Properties predicted by machine learning for possibly hypothetical materials (not calculations):

crystal	space group	functional	estimated bandgap energy [eV]
FrP(SbO4)2	C2/m	ML-HSE06	3.78
tetragonal RbMnSb	P4/nmm, #129	ML-HSE06+D3	1.56
monoclinic K3La2ScSe6	C2/m, #12	ML-HSE06	2.82
C4H8F4MoMn2O4Zn	P3121	ML-HSE06	3.60
monoclinic Al7O2F17	C2/c, #15	ML-HSE06	7.65
Ba3Ge2Si2Se	I4cm	ML-HSE06	1.31
monoclinic PuH2Br6	C2/c, #15	ML-HSE06	1.87
rhombohedral Mg3AsN	R-3, #148	ML-HSE06+D3	2.03